{"compound": "barium selenite", "space_group": "P2_1/c, monoclinic", "method": "ML-r2SCAN meta-GGA", "band gap pressure coefficient [meV/GPa]": -10}